These calculated values have been blurred a little, so none is exact

We ran approximate HSE06 on an aluminum–oxygen divacancy in rhombohedral LaAlO3 in R-3c, rhombohedral and found that its binding energy (positive if they attract) (Fermi level at mid-gap) is 2.23 eV.
We ran approximate HSE06 on Sr on Hf's site next to a vacancy of O in HfZrO4 in Pc (an ordered alloy) (remark: the host may rearrange around Sr_Hf–v_O(+2)) and found that its binding energy (positive if they attract) (Sr_Hf(0) + v_O(+2) → Sr_Hf–v_O(+2)) is 1.26 eV.
When Ca on Zr's site next to Ti on Zr's site in monoclinic ZrO2 in P21/c is calculated with approximate HSE06, the binding energy (positive if they attract) (Ca_Zr(-2) + Ti_Zr(0) → Ca_Zr–Ti_Zr(-2)) is 0.37 eV.
We ran approximate HSE06 on a defect pair of F substituting for O and La substituting for Hf in monoclinic HfO2 and found that its binding energy (positive if they attract) (F_O(+1) + La_Hf(0) → F_O–La_Hf(+1)) is 0.68 eV.
When Co diffusing interstitially in zircon-type HfSiO4 in I41/amd, tetragonal (1+ charge state, unpaired electrons: 2) is calculated with approximate HSE06 (remark: By the program's test, r2SCAN's top is a crossing of two electronic states, and not a smooth saddle), the migration barrier (along [0 0 1]) is 1.26 eV.
When a defect pair of a Ge substitutional and a P substitutional in Si is calculated with approximate HSE06, the binding energy (positive if they attract) (between neutral defects) is 0.35 eV.
When a defect pair of vanadium substituting for Si and the H interstitial in 4H-SiC in P63mc, hexagonal is calculated with approximate HSE06, the transition level above valence band (0/-1) is 2.77 eV.
We ran approximate HSE06 on a defect pair of Mn substituting for Ga and a N self-interstitial in GaN and found that its binding energy (positive if they attract) (Fermi level at the conduction band's bottom) is 0.83 eV.
We ran approximate r2SCAN on Zn migration by the interstitial mechanism in Si2N2O in Cmc21 (orthorhombic, charge 0) and found that its migration barrier (along [0 0 1]) is 0.19 eV.
When a defect pair of N on the B site and O substituting for N in h-BN is calculated with approximate HSE06 (remark: some electrons of N_B–O_N(-2) may be the host's own), the transition level above valence band (-1/-2) is 4.62 eV.
When Cr diffusing interstitially in β-Si3N4 in P63/m, hexagonal (1+ charge state, unpaired electrons: 5) is calculated with approximate r2SCAN, the migration barrier (along [0 0 1]) is 0.58 eV.
When Ga migration by the interstitial mechanism in Y3Al5O12 in Ia-3d (garnet, charge +1) is calculated with approximate HSE06, the migration barrier (in all three dimensions) is 0.3 eV.
We ran approximate HSE06 on C substituting for O in beta-Ga2O3 in C2/m, monoclinic and found that its transition level above valence band (0/-1) is 3.8 eV.
We ran approximate HSE06 on a defect pair of Cl substituting for Te and a Te vacancy in CdTe (remark: the host may rearrange around Cl_Te–v_Te(+1)) and found that its binding energy (positive if they attract) (between neutral defects) is 0.04 eV.
We ran approximate HSE06 on a defect pair of C substituting for Si and P substituting for Ge in zinc-blende SiGe (alloy with ordered site occupancy) (remark: C_Si–P_Ge(0) can rearrange into a lower defect; C_Si–P_Ge(-1) can rearrange into a lower defect) and found that its transition level below conduction band (0/-1) is 0.12 eV.
We ran approximate r2SCAN on Ti migration by the interstitial mechanism in YF3 in Pnma (orthorhombic, charge +2, unpaired electrons: 2) and found that its migration barrier (along [0 1 0]) is 1.14 eV.